Values estimated by a neural network for real and hypothetical materials (not simulated directly).

- Nb2O5(110) (B-type pentoxide type)–CoAl(110) interface: ML-r²SCAN+rVV10 with HSE06 band edges electron barrier height 0.7 eV
- Ta(110) on LiCl(110) (rock salt structure): ML-r²SCAN+rVV10 with HSE06 band edges electron barrier height 3.0 eV
- LaPO4(010) (monazite type)–RuAl(110) interface: ML-r²SCAN+rVV10 with HSE06 band edges electron barrier height 3.5 eV
- MgCO3(10−14) (calcite type)–TiN(001) interface: ML-r²SCAN+rVV10 with HSE06 band edges electron barrier height 1.4 eV
- LiAlO2(100) (γ-LiAlO2 type)–Ti(0001) interface: ML-r²SCAN+rVV10 with HSE06 band edges electron barrier height 1.7 eV
- Ta3N5(011) (pseudobrookite type)–Ru(0001) interface: ML-r²SCAN+rVV10 with HSE06 band edges electron barrier height 0.3 eV
- TiO2-terminated BaTiO3(001) (cubic perovskite type)–CuZn(110) interface: ML-r²SCAN+rVV10 with HSE06 band edges electron barrier height 0.0 eV
- ZrO2(110) (polar orthorhombic hafnia structure)–Sn(100) interface: ML-r²SCAN+rVV10 with HSE06 band edges electron barrier height 1.9 eV
- Rh(001) on LiYF4(112) (scheelite structure): ML-r²SCAN+rVV10 with HSE06 band edges electron barrier height 4.5 eV
- Li3PO4(110) (lithiophosphate type)–Sb(0001) interface: ML-r²SCAN+rVV10 with HSE06 band edges electron barrier height 5.3 eV
- PbWO4(001) (scheelite type)–Ag(001) interface: ML-r²SCAN+rVV10 with HSE06 band edges electron barrier height 1.1 eV
- LiTaO3(10−10) (lithium niobate type)–K(110) interface: ML-r²SCAN+rVV10 with HSE06 band edges electron barrier height 0.3 eV